According to ML-r2SCAN+rVV10, Na3H19C24N16O8 [Cm] has an effective mass (holes) of 10 m₀.
According to ML-r²SCAN, Lu2HgO4 [Pmc21] has an effective mass (holes) of 3.0 m₀.
At the ML-r2SCAN+rVV10 level, tetragonal K<sub>2</sub>ClF [P4/nmm] shows an effective mass (holes) of 5 m₀.
At the ML-r2SCAN+U level, tetragonal Ni<sub>5</sub>Si<sub>3</sub>O<sub>12</sub> [I4<sub>1</sub>/a] shows an effective mass (holes) of 10 m₀.
According to ML-r²SCAN, Ra3LaInMo2O12 [R3m] has an effective mass (holes) of 4 m₀.
According to ML-r2SCAN+U+rVV10, rhombohedral Na<sub>2</sub>TlCeBr<sub>6</sub> [R3] has an effective mass (holes) of 30 m₀.
According to ML-r2SCAN+U, brown phase BaNd<sub>2</sub>CuO<sub>5</sub> has an effective mass (holes) of 6 m₀.
According to ML-r2SCAN+rVV10, orthorhombic C<sub>3</sub>H<sub>8</sub>ON<sub>2</sub> [Fdd2] has an effective mass (holes) of 5 m₀.
At the ML-r²SCAN level, CaZn5P4 [P21/c] shows an effective mass (holes) of 0.5 m₀.
At the ML-r²SCAN level, triclinic SrZr<sub>2</sub>Cr<sub>8</sub>O<sub>26</sub> [P1] shows an effective mass (holes) of 22 m₀.
According to ML-r2SCAN+rVV10, monoclinic NaTlRuCl<sub>6</sub> [C2] has an effective mass (holes) of 6 m₀.
According to ML-r2SCAN+U, CaMo2O2(PO4)2 [C2/c] has an effective mass (holes) of 1.0 m₀.
According to ML-r2SCAN+rVV10, orthorhombic Cs<sub>6</sub>Cd<sub>6</sub>Te<sub>11</sub> [Pbam] has an effective mass (holes) of 1.3 m₀.
According to ML-r2SCAN+rVV10, trigonal Be<sub>2</sub>GeI<sub>6</sub> [P-31m] has an effective mass (holes) of 1.2 m₀.
According to ML-r2SCAN+rVV10, averaged at 300 K, Rb7Si2O7(NO3) [R3] has a ⟨m<sub>h</sub>*⟩ of 20 m₀.
According to ML-r²SCAN, cubic Rb<sub>2</sub>SrPuO<sub>6</sub> [Fm-3m] has an effective mass (holes) of 7 m₀.
According to ML-r2SCAN+rVV10, triclinic ScSiTeSe<sub>2</sub> [P-1] has an effective mass (holes) of 0.9 m₀.
According to ML-r2SCAN+rVV10, orthorhombic CsRbMgO<sub>2</sub> [Pnma] has an effective mass (holes) of 7 m₀.
According to ML-r²SCAN, monoclinic Na<sub>2</sub>Y<sub>3</sub>USbO<sub>9</sub> [Pm] has an effective mass (holes) of 8 m₀.
At the ML-r2SCAN+rVV10 level, C10H18N2O3 [P21] shows an effective mass (holes) of 11 m₀.
According to ML-r2SCAN+U, monoclinic BaSrVRuF<sub>12</sub> [C2] has an effective mass (holes) of 41 m₀.
According to ML-r²SCAN, LaYNpAlO8 [P-4] has an effective mass (holes) of 2.8 m₀.
According to ML-r2SCAN+U, Zr2SnO6 [C2/m] has an effective mass (holes) of 2.2 m₀.
At the ML-r²SCAN level, triclinic C<sub>6</sub>H<sub>7</sub>NO<sub>3</sub> [P-1] shows an effective mass (holes) of 7 m₀.
According to ML-r²SCAN, TlLiCaF6 [P42nm] has an effective mass (holes) of 5 m₀.
At the ML-r²SCAN level, orthorhombic V<sub>2</sub>PaNpO<sub>8</sub> [Cmmm] shows an effective mass (holes) of 4 m₀.
According to ML-r²SCAN, monoclinic Fr<sub>14</sub>Th<sub>7</sub>Ga<sub>2</sub>Cu<sub>14</sub>Te<sub>3</sub>S<sub>28</sub> [C2/m] has an effective mass (holes) of 2.5 m₀.
According to ML-r2SCAN+rVV10, C12H15PO4S [P-1] has an effective mass (holes) of 10 m₀.
At the ML-r2SCAN+U level, Na3Co2SbO6 [C2/m] shows an effective mass (holes) of 10 m₀.
At the ML-r²SCAN level, tetragonal Mg<sub>2</sub>HfSe<sub>4</sub> [P4<sub>1</sub>22] shows an effective mass (holes) of 1.0 m₀.
According to ML-r2SCAN+U, triclinic BaLaCoNbO<sub>6</sub> [P1] has an effective mass (holes) of 6 m₀.
According to ML-r²SCAN, tetragonal Na<sub>2</sub>BeGeSe<sub>4</sub> [I-4] has an effective mass (holes) of 0.8 m₀.